Estimated by a model fitted to DFT

Interstitial ruthenium diffusion in TiO2 in I41/amd (anatase, charge 0) was studied in ML-HSE06, where its kinetic barrier to long-range diffusion equals 1.36 eV.

The 1NN complex of La occupying one Hf site with an extra O atom between lattice sites in monoclinic HfO2 was studied in estimated HSE06 (remark: shallow levels aren't counted), where its ε(0/-1) above the valence band maximum equals 1.26 eV.

Within ML-predicted r2SCAN, Ti_Zn bound to a nearest-neighbour Zn vacancy, q = 0 in ZnO in P63mc (wurtzite) is found to have a diffusion barrier of 1.54 eV.

C substituting for Ga paired with the F_N substitutional defect at nearest-neighbour distance in wurtzite GaN in P63mc was studied in ML-predicted HSE06 (remark: shallow levels aren't counted), where its +1/0 charge-state transition energy above the VBM equals 3.17 eV.

Within ML-HSE06, a complex of substitutional silicon on the zirconium sublattice and a Li_i interstitial in HfZrO4 in Pc (an ordered alloy) is found to have a pair binding energy at total charge +1 of 0.81 eV.

Within surrogate HSE06, an interstitial O atom immediately neighbouring the Ga-on-Zr substitution in monoclinic ZrO2 is found to have a binding energy (attraction positive) for Ga_Zr(-1) + O_i(-2) → Ga_Zr–O_i(-3) of 0.01 eV.

Within ML-predicted HSE06, boron on the aluminum site next to hafnium on the aluminum site in alpha-Al2O3 (remark: shallow levels aren't counted) is found to have a (-2/-3) level measured from the valence band maximum of 7.55 eV.

Within estimated HSE06, Fe on Ga's site next to Hf on Ga's site in beta-Ga2O3 (remark: shallow levels aren't counted) is found to have a (+1/0) level measured from the valence band maximum of 3.24 eV.

Fe on Si's site next to Sn on Si's site in 3C-SiC in F-43m was studied in estimated HSE06, where its E_B (neutral) equals -0.01 eV.

A N_S substitution beside substitutional Li on the Mo sublattice in molybdenite (MoS2) in P63/mmc was studied in surrogate HSE06, where its binding energy (Fermi level at mid-gap) equals 0.1 eV.

Within ML-HSE06, the 0 state of the Co interstitial in SnO2 (rutile) is found to have a diffusion barrier of 0.32 eV.

Within ML-estimated HSE06, As on the N site next to substitutional La on the Al sublattice in 2H-AlN is found to have a binding energy of the pair in charge state +4 of 1.14 eV.

The nearest-neighbour pair of the Li_Si substitutional defect and a single Li interstitial in α-quartz SiO2 was studied in ML-predicted HSE06 (remark: shallow levels aren't counted), where its E(-1/-2) − E_VBM equals 3.83 eV.

Within ML-HSE06, In on B's site next to Si on B's site in h-BN is found to have a stabilization energy of the pair in In_B(0) + Si_B(+1) → In_B–Si_B(+1) of 0.25 eV.

Within ML-estimated HSE06, Te on Si's site next to interstitial Cu in c-Si is found to have a pair binding energy for a Fermi level at mid-gap of -0.02 eV.

A Sn atom occupying a Si site next to a Zr_Si substitution in beta-Si3N4 in P63/m was studied in ML-estimated HSE06, where its binding energy (positive if they attract) (Sn_Si(0) + Zr_Si(0) → Sn_Si–Zr_Si(0)) equals -0.09 eV.

The Si_C-C_i complex in C in Fd-3m was studied in ML-HSE06 (remark: shallow levels aren't counted), where its ε(0/-1) above the valence band maximum equals 3.33 eV.

Mg at a site normally held by Zn with the Y_Zn substitutional defect as its nearest neighbour in InGaZnO4 in P2/m (an ordered alloy) was studied in surrogate HSE06, where its binding energy of the +1 complex equals 0.05 eV.

Within surrogate r2SCAN, interstitial Pt with charge +2 in orthorhombic YF3 is found to have an energy barrier for diffusion (excluding formation) of 2.02 eV.